Machine-learning estimates for materials that may not exist

According to ML-r²SCAN, a neutral Ce-site vacancy (VCe) in CeCuF₆ (P1̄, No. 2) (Ce-rich) has a defect formation energy of 15.4 eV.
According to ML-r²SCAN, a neutral O-site vacancy (VO) in Zr₃Sr₂O₈ (C2/m, No. 12) (O-rich) has a defect formation energy of 6.9 eV.
According to ML-r²SCAN, a neutral O-site vacancy (VO) in NaMg₃C₄O₁₂ (R32, No. 155) (O-rich) has a defect formation energy of 0.8 eV.
According to ML-r²SCAN, a neutral N-site vacancy (VN) in Ta₂N₃ (Pnma, No. 62) (N-rich) has a defect formation energy of 1.6 eV.